Surrogate-model predictions

[ML-HSE06] InGaZnO4 [P2/m], V_In-O_i complex, an ordered alloy: binding energy (positive if they attract) (Fermi level at mid-gap) = 1.87 eV
[ML-predicted HSE06] α-Al2O3 [R-3c], complex of one W atom in place of a host Al atom and a vacant O site at nearest-neighbour separation: complex binding energy with E_F at mid-gap = 1.54 eV
[surrogate HSE06] litharge-type SnO, I on the O site paired with Ti at a Sn site: E_B (neutral) = 0.22 eV
[ML-HSE06] wurtzite BeO [P63mc], substitutional I on the O sublattice next to Na replacing a Be atom: pair binding energy at total charge -2 = 0.38 eV
[surrogate HSE06] wurtzite AlN, substitutional Fe on the Al site next to one B atom in place of a host Al atom: complex binding energy, B_Al(0) + Fe_Al(-1) → B_Al–Fe_Al(-1) = 0.24 eV
[surrogate HSE06] sinoite (Si2N2O), nearest-neighbour configuration of substitutional Cd on the Si site and Ti at a site normally held by Si (remark: shallow levels aren't counted): +1/0 thermodynamic level (from VBM) = 0.19 eV
[ML-estimated HSE06] molybdenite (MoS2) [P63/mmc], Cl on S's site next to Te on S's site: pair binding energy for a Fermi level at the valence band's top = 0.02 eV
[ML-HSE06] quartz (silica) [P3_221], complex of an interstitial Na atom and an interstitial vanadium atom (remark: shallow levels aren't counted): (−1/0) thermodynamic transition level above the valence band edge = 7.59 eV
[surrogate r2SCAN] rutile GeO2, W_i carrying total charge 0: migration energy = 1.89 eV
[ML-HSE06] fluorite CaF2, S occupying one F site adjacent to I at a site normally held by F: binding energy with the Fermi level at mid-gap = 1.12 eV
[ML-predicted r2SCAN] CoSi2, Mg_Si-V_Si pair, fluorite-type: diffusion barrier = 2.02 eV
[ML-estimated r2SCAN] monoclinic ZrO2, 0 state of Fe_Zr bound to a nearest-neighbour Zr vacancy: migration barrier = 2.98 eV